Approximate values: calculated results with some random noise added.

For the 3D migration barrier for diffusion of the O_{Si}-V_{Si} complex in SiC (No. 216, 3C, q = -2, unpaired electrons: 2) (remark: If the spin changes on the way, to 0 unpaired electrons, the barrier in r2SCAN could be as low as 6.79 eV; If the spin changes on the way, to 0 unpaired electrons, the barrier in HSE06 could be as low as 6.85 eV; In r2SCAN, in the smaller cell, this record's own spin lies at only 7.41 eV at the highest saddle of the path with 0 unpaired electrons), the approximate r2SCAN meta-GGA value is 8.07 eV.
Q: What is the approximate HSE06 + SOC conduction band step from In0.125Ga0.875N to GaN for the InxGa1−xN (x = 0.125)/GaN heterojunction, strained to ZnO (0001)? A: 0.11 eV.
For the WSi2/Cd2SeTe(110) interface (remark: this method failed a lab check: a barrier's change between two contacts on one III–V crystal; this method failed a lab check: a barrier's change between two nitrides or other such compounds on Si or Ge), we find the approximate r²SCAN with HSE06 band edges p-type SBH to be 0.90 eV.
The entry for the GaAs/Ge(001) heterojunction with Se replacing an interfacial Ge atom (1.55×10¹⁴ per cm²) records the approximate HSE06 hybrid DFT change in the band discontinuities (GaAs minus germanium) as 0.40 eV.
The highest saddle-point energy for solute jumps that approximate r2SCAN meta-GGA assigns to diffusion of the F_{O}-V_{O} complex in La2O3 (No. 164, hexagonal, q = +1) (remark: At the highest saddle the closed shell isn't the lowest electronic state; In r2SCAN a state with 2 unpaired electrons is lower at the lowest form or the saddle, and no path was calculated in it) is 1.64 eV.
For the (+/0) donor level above the valence band of Zn on Si's site next to interstitial Fe in diamond cubic Si (Fd-3m) (remark: at or just beyond a band edge in HSE06), approximate HSE06 hybrid DFT yields about -0.12 eV.
Approximate r2SCAN meta-GGA | C in place of Ge or Si at the interface of Si0.75Ge0.25 on Si(001) (1.69×10¹⁴ per cm²) (remark: the alloy is an ordered stand-in) | E(impurity at interface) − E(impurity in bulk Si) | -0.1 eV
We report the approximate HSE06 hybrid DFT energy to transfer the dopant from the GaAs interior to the interface for a substitutional In impurity (Al or Ga site) at the AlAs/GaAs(001) interface (1.56×10¹⁴ per cm²) as -0.11 eV.
Approximate HSE06 + SOC valence band step from AlAs to Al0.0625Ga0.9375As for the AlxGa1−xAs (x = 0.0625)/AlAs heterojunction, strained to AlAs0.875Sb0.125 (001): 0.44 eV.
The ΔSBH for electrons for S for Si in the film (site 2, with 5 Ti, 2 Ge and 1 Si as neighbours) at a contact of amorphous Ti0.50(Si,Ge)0.50 on Si0.5Ge0.5, sample 22, according to approximate r²SCAN (VASP, relaxed), is 0.00 eV.
The predicted conduction band step from GaAs to In0.25Ga0.75As for the In0.25Ga0.75As/GaAs(001) interface, using approximate r2SCAN meta-GGA, is about -0.2 eV.
With approximate r2SCAN meta-GGA, the activation energy of diffusion for diffusion of the Pt_{Nb}-V_{Nb} complex in Nb is 3.89 eV.
[approximate r2SCAN meta-GGA] The E(impurity at interface) − E(impurity in bulk Si) for Cl as an interstitial at the interface of GaP on Si(001) (1.69×10¹⁴ per cm²) is -0.04 eV.
Modelling N replacing Ge or Si at the interface between Si0.5Ge0.5 and the Si(001) substrate (1.69×10¹⁴ per cm²) (remark: another sort of site lies lower; the alloy is an ordered stand-in) with approximate r2SCAN meta-GGA, one finds that the change in the band discontinuities (Si0.5Ge0.5 minus silicon) is about 0.00 eV.
For S migration by the vacancy mechanism in Y3Al5O12 (Ia-3d, garnet, on O's site, paired with a vacancy of O, charge 0) (remark: At the highest saddle the closed shell isn't the lowest electronic state), approximate r2SCAN meta-GGA gives the highest saddle-point energy for solute jumps as 3.05 eV.
The table lists the approximate HSE06 + SOC conduction band step from In0.8125Ga0.1875As0.9375P0.0625 to InAs for the In0.8125Ga0.1875As0.9375P0.0625/InAs heterojunction, strained to GaSb (001) as -0.04 eV.
In approximate r2SCAN meta-GGA, the energy to transfer the dopant from the Si0.75Ge0.25 interior to the interface associated with Ga replacing Ge or Si at the interface between Si0.75Ge0.25 and the Si(001) substrate (0.84×10¹⁴ per cm²) (remark: the alloy is an ordered stand-in) is about 0.07 eV.
The approximate r2SCAN meta-GGA prediction for the solute-vacancy binding energy (positive = attractive) of diffusion of the Ti_{Mo}-V_{Mo} complex in Mo is about -0.03 eV.
